## monoclinic W2BiFe7Zn2O20 (P2_1/c, #14)
ML-r2SCAN+U results
electron effective mass m*: 6.0 m0

## tetragonal Rh3NbMg4Hf2 (I4mm, #107)
ML-r²SCAN results
bulk modulus B: 97 GPa

## La7MnAl8Si8Pt16 (P4/nmm)
ML-r²SCAN results
enthalpy of formation: -1.16 eV per atom

## Sr4V2O9 (P-1)
ML-r2SCAN+U results
rigidity modulus: 28.9 GPa